Estimated by a model fitted to DFT

formula & symmetry & system & method & remark & result \\
\hline
hexagonal SiC & P6$_{3}$mc & interstitial vanadium diffusion, 4H, charge state +2 & estimated r2SCAN & - & migration barrier 3.1 eV \\
cubic In$_{2}$O$_{3}$ & - & Co$_{i}$-Hf$_{In}$ complex & surrogate HSE06 & - & complex binding energy (neutral pair from neutral constituents, energy cost of separating the pair) -0.43 eV \\
AlN & - & Be$_{i}$-Si$_{Al}$ complex & ML-predicted HSE06 & shallow levels aren't counted & charge-state transition level (+1/-1) referenced to the VBM 5.02 eV \\
2H-WS$_{2}$ & P6$_{3}$/mmc & Zr$_{W}$-C$_{S}$ complex & surrogate HSE06 & - & complex binding energy (neutral pair from neutral constituents, energy cost of separating the pair) 0.53 eV \\
tetragonal TiO$_{2}$ & I4$_{1}$/amd & Ni$_{i}$ diffusion, anatase, charge state +3 & surrogate r2SCAN & - & migration barrier 0.82 eV \\
GaP & - & Li$_{Ga}$-C$_{Ga}$ complex & ML-HSE06 & - & complex binding energy (neutral pair from neutral constituents, energy cost of separating the pair) 2.43 eV \\
monoclinic Ga$_{2}$O$_{3}$ & - & Sn$_{Ga}$-N$_{O}$ complex & ML-HSE06 & - & complex binding energy (neutral pair from neutral constituents, energy cost of separating the pair) 2.48 eV \\
beta-Si$_{3}$N$_{4}$ & - & Sn$_{Si}$-Mg$_{Si}$ complex & surrogate HSE06 & shallow levels aren't counted & charge-state transition level (-1/-2) referenced to the VBM 1.56 eV \\
monoclinic HfO$_{2}$ & - & Y$_{Hf}$-S$_{O}$ complex & surrogate HSE06 & shallow levels aren't counted & charge-state transition level (-1/-2) referenced to the VBM 5.67 eV \\
ZnO & P63mc & Y migration by the vacancy mechanism, wurtzite, on Zn's site, paired with a vacancy of Zn, charge -1 & ML-r2SCAN & - & migration barrier 1.28 eV \\
zircon-type HfSiO$_{4}$ & - & N$_{O}$-Mg$_{Si}$ complex & surrogate HSE06 & - & complex binding energy (Mg$_{Si}^{×}$ + N$_{O}^{•••••}$ → (Mg$_{Si}$–N$_{O}$)$^{•••••}$, energy cost of separating the pair) 4.05 eV \\
2H-WSe$_{2}$ & - & Ti$_{W}$-La$_{W}$ complex & ML-estimated HSE06 & shallow levels aren't counted & charge-state transition level (0/-1) referenced to the VBM 0.31 eV \\